Learned estimates of DFT results for possibly hypothetical materials (not calculations)

## Sn3MoO6 (P21)
ML-r2SCAN+rVV10 results
cohesive energy: 5.08 eV/atom

## Rb2AlZn2InBr12 (Cm), Br vacancy, in the growth that favours it most
ML-r2SCAN with HSE06 band edges results
remark: further charges may be stable
formation energy with Fermi level at valence band top (charge -1): 4.07 eV

## K2AgAlSb2 (Ibam), Si on Sb's site, in the growth that favours it most
ML-r2SCAN+rVV10 with HSE06 band edges results
remark: further charges may be stable
formation energy with Fermi level at valence band top (charge -1): 1.40 eV

## Gd₂Ge₂O₆Zn (C2/m)
ML-r2SCAN results
distance to the next conduction band of its spin: 0.50 eV